Rough figures, taken from calculations and perturbed at random.

The E_bind for neutral defects (energy released on pairing) obtained with approximate HSE06 for a nearest-neighbor Zr_Hf–O_i pair in monoclinic HfO2 is -0.1 eV.
Approximate HSE06 puts the E_bind for neutral defects (energy released on pairing) for a nearest-neighbor H_i–H_i pair in periclase (MgO) at about 4.61 eV.
Evaluating the E_bind for neutral defects (energy released on pairing) for a nearest-neighbor Ga_Si–Ti_Si pair in 4H-SiC with approximate HSE06 gives 0.5 eV.
Applied to a nearest-neighbor Ti_Si–V_N pair in β-Si3N4, approximate HSE06 gives the E_bind for neutral defects (energy released on pairing) as 1.68 eV.
Approximate HSE06 E_bind for neutral defects (energy released on pairing) for Mg on Hf's site next to a vacancy of O in HfZrO4 (Pc, an ordered alloy) (remark: the host may rearrange around Mg_Hf(0)): 6.8 eV.
In approximate HSE06, the E_bind for neutral defects (energy released on pairing) associated with C on O's site next to W on Hf's site in monoclinic HfO2 (P21/c) (remark: C_O–W_Hf can rearrange into a lower defect) is about 4.5 eV.
